compound  method  shortest distance across the interface [Å]
Fm-3m Rb2O(111)/P4/nmm CaHCl(001) stack, fit 2  ML-r2SCAN+rVV10  3.39
P-3m1 ZrSe2(0001)/P-43m Cu3NbS4(110) stack  ML-r2SCAN+rVV10  2.32
I4/mcm Ta2Si(101)/P6_3/mmc NiSb(10-10) stack  ML-r2SCAN+rVV10  2.44
Im-3m Na(100)/Immm V3B4(110) stack, fit 4  ML-r2SCAN+rVV10  2.57
Immm V3B4(001)/Fm-3m Rb2S(110) stack, fit 3  ML-r2SCAN+rVV10  2.36
Immm Ti3B4(001)/Fm-3m Cu(111) stack, fit 2  ML-r2SCAN+rVV10  2.34
Cmcm SrSn(010)/Fm-3m Mg2Si(111) stack  ML-r2SCAN+rVV10  2.97
Pa-3 PdAs2(110)/P2_13 PtAl(100) stack  ML-r2SCAN+rVV10  2.41
Cmcm CrB(021) on P21/c MoO2(010)  ML-r2SCAN+rVV10  1.51
Pmmn Cu3Al(001)/Cm ScAl3N4(010) [wurtzite (11-20)] stack  ML-r2SCAN+rVV10  1.88
Pm-3m PdCu3(110)/Pca2_1 HfO2(110) stack  ML-r2SCAN+rVV10  1.95
P4/nmm LaOBr(001) on Pnnm RuAs2(010), fit 3  ML-r2SCAN+rVV10  3.17
I4/mmm Sr2ZnN2(001) on Fd-3m Ge(110)  ML-r2SCAN+rVV10  2.40
Cmc21 K2S3(100) on P63/mmc WSe2(0001)  ML-r2SCAN+rVV10  3.27
Pnnm InS(010)/Fm-3m Xe(100) stack  ML-r2SCAN+rVV10  3.86
P-6m2 TaN(10-10)/I4_1/amd YVO4(110) stack  ML-r2SCAN+rVV10  2.04